Estimates, from a fitted model

# ML-estimated band gap energy [eV]; ML-estimated formation enthalpy [eV/at.]; ML-estimated thermal conductivity κ [W/(cm K)]
Ag3SBr0.4I0.6: 1.01, -0.21, 0.00235
Sn3N3.8F0.2: 1.86, -0.08, 0.201
Rb2LiYCl6 (Fm-3m, #225): 7.24, -2.46, 0.0087
ZnAg2GeSe4: 1.61, -0.39, 0.0059
La2Ta2MnZn2O12: 2.43, -2.90, 0.0170
Ba4Ga3Se9Cl2: 2.34, -1.63, 0.0068
Na0.6Cs0.4AlH4: 5.47, -0.25, 0.0242
La2Ga2Bi2Te2Se7: 0.81, -1.03, 0.0055